{"formula": "CuPN2", "sg": "I-42d", "xc": "ML-DFT-r2SCAN", "remark": "without LO-TO splitting", "top optical phonon [cm-1]": 1013}
{"formula": "GeW2TeSe4", "sg": "P3", "case": "(0001) surface", "xc": "ML-r2SCAN+rVV10", "surface energy [J/m2]": 0.16}